Output of a DFT surrogate for known or invented materials:

crystal & symmetry & method & mean phonon frequency [cm⁻¹] \\
\hline
ScPdZn2O6 & P2_1/c & ML-r²SCAN & 337 \\
BaB2Se6 & C2/m & ML-r2SCAN+rVV10 & 226 \\